Estimates, from a fitted model

ML-estimated mean atomic volume [Å³]:
cobalt tungsten molybdenum oxide (CoWMo2O9): 12.59
barium iron cobalt oxide (BaFe2CoO5): 13.42
DyAgBi intermetallic (P6_3mc, hexagonal): 25.2
TaTlAs2O6: 16.26
Li3Ce2Sb3: 25.2
C39.95Os0.05H42: 9.51
Ba2Cu2S2OF2: 18.04
Rb3BP2O8: 15.33
ClFH6I8O: 25.6
barium copper molybdenum oxide (Ba2CuMoO6): 13.32
cesium erbium chloride (Cs3ErCl6) (Fm-3m, cubic): 37.5
CoPt1.92Ni0.08 intermetallic: 13.81
Gd6SbC3Cl9: 23.9
rubidium tin sulfide (Rb2Sn2S5): 28.7
cadmium hafnium sulfide (Cd8Hf7S19): 22.4
Li3Na2Se2NO7: 12.66
CeMg2Ga: 24.1
barium zinc chromium fluoride (BaZnCrF7): 13.17
Ca2Mn3Sb2O2: 18.49
ZnH6C2SOCl: 12.06
Tb3CuSiS7: 20.1
LiSiBiSeS6: 23.1
barium platinum mercury sulfide (Ba8Pt3Hg3S18): 25.7
LiAuSe2O8: 13.80
BeCH5O8P: 9.72
DyV4Zn3O12: 10.44
Sm3SiO6Cl: 14.72
La2TaTlO6: 15.93
RuAsO3F: 13.09
Ga2Sn2Te15C12N12: 26.2
Na2CaP4S12: 23.2
CsHf2AlAs4O16: 15.54